Note: every value here is a machine-learned estimate of the named method's result; none was calculated or measured. Some random noise has been added.

Applied to the Ir(111)/KCl(001) (rock salt structure) junction incorporating S at 0.60 monolayer coverage (remark: this method failed a lab check: a work of adhesion's change between two substrates), ML-estimated r2SCAN+rVV10 gives the relaxed work of separation as about 0.5 J/m².
System: an interface holding 6.3 P atoms per square nanometre between Ir(001) and TiO2-ended BaTiO3(001) (cubic perovskite structure) (remark: this method failed a lab check: a work of adhesion's change between two substrates); functional: ML-estimated r2SCAN+rVV10; relaxed separation energy per unit area: about 0.93 J/m2.
Q: What is the ML-estimated r2SCAN+rVV10 interfacial work of separation (both surfaces relaxed, impurity retained by the one that binds it more strongly) for Al2O3(0001) (corundum structure) coated with Ag(111), with F impurities at 1.4e15 cm⁻² at the boundary (remark: this method failed a lab check: a work of adhesion's change between two substrates)? A: 2.1 J/m2.
The short answer is that the ML-estimated r2SCAN separation energy per unit area (after relaxation, impurity kept on the side that minimizes the energy) for the interface between Ru(0001) and baryte-type BaSO4(100) containing a sheet density of 9.1e14 O atoms per cm² (remark: not checked against measurements) is about 0.2 J/m².
Using ML-estimated r2SCAN+rVV10, we find that the relaxed separation energy per unit area for an interface holding 4.2e14 Al atoms per square centimetre between Bi(0001) and La2O3(0001) (A-type sesquioxide structure) (remark: this method failed a lab check: a work of adhesion's change between two substrates) is 0.6 J/m2.
The ML-estimated r2SCAN+rVV10 prediction for the relaxed separation work of a film of Au(111) on TiN(110) (rock salt structure) with 5.9 atoms of Cr per square nanometre at the interface (remark: this method has passed no lab check, and failed one on pairs that react) is 3.4 J/m2.
Density functional theory with ML-estimated r2SCAN puts the relaxed separation energy per unit area for In2O3(110) (bixbyite structure) covered first with C at 11.0 atoms per nm² and then with Ni(001) (remark: not checked against measurements) at 1.28 J/m2.
If you need the relaxed separation work for corundum-type In2O3(01-12) covered first with 3.9e14 atoms/cm² of N and then with Cu(111) (remark: not checked against measurements), ML-estimated r2SCAN gives 1.1 J/m2.
System: Al(001) on TaSi2(11-21) (C40 structure) with C at a dose of 2.6e14 cm^-2 where the two meet (remark: this method has passed no lab check, and failed one on pairs that react); functional: ML-estimated r2SCAN+rVV10; relaxed work of separation: 2.49 J/m².
The work of separation that ML-estimated r2SCAN+rVV10 assigns to the NiAl(110)-on-SrO-ended SrTiO3(001) (cubic perovskite structure) interface carrying 7.7e14 atoms/cm² of O (remark: this method failed a lab check: a work of adhesion's change between two substrates) is about 1.5 J/m².
The value we adopt for the ML-estimated r2SCAN work of separation (relaxed, with the impurity staying on whichever surface gives the lower energy) of the Ni(111)/rutile-type SnO2(100) interface after the addition of B at 9.9 atoms per nm² (remark: not checked against measurements) is 2.8 J/m2.
Entry for the interface between Au(111) and Co2Si-type Ni2Si(210) containing 3/4 ML of Al (remark: this method has passed no lab check, and failed one on pairs that react): ML-estimated r2SCAN+rVV10 relaxed separation energy per unit area = about 2.73 J/m2.
The work of separation after relaxation that ML-estimated r2SCAN assigns to Pt(111) on CuAl2-type Ni2B(101) with Cl impurities at 9.4e14 cm⁻² trapped beneath the film (remark: not checked against measurements) is 0.5 J/m2.
For Sr-ended orthorhombic perovskite-type SrSnO3(010) coated with Ru(0001), with F at a coverage of 0.40 ML at the boundary (remark: this method failed a lab check: a work of adhesion's change between two substrates), ML-estimated r2SCAN+rVV10 gives the relaxed separation energy per unit area as 0.9 J/m2.
The entry for the In(101)/anti-anatase-type Mo2N(100) boundary decorated with B at 8.9 atoms per nm² (remark: this method has passed no lab check, and failed one on pairs that react) records the ML-estimated r2SCAN+rVV10 relaxed adhesion energy (work per area to split the interface, minimized over which surface keeps the impurity) as 1.5 J/m².
Here the film-substrate work of separation (including relaxation, with the impurity remaining on the surface where it is more stable) for a layer of Na(110) on a substrate of Ti-ended Ti5Si3(10-11) (Mn5Si3 structure) with 9.0e14 Al atoms per square centimetre sandwiched between them (remark: not checked against measurements) is given by ML-estimated r2SCAN as about 0.94 J/m².
We consider the interface between Ru(0001) and rock salt-type MgO(110) containing 0.80 ML of H (remark: this method failed a lab check: a work of adhesion's change between two substrates), for which the ML-estimated r2SCAN+rVV10 relaxed separation energy per unit area is 1.54 J/m2.
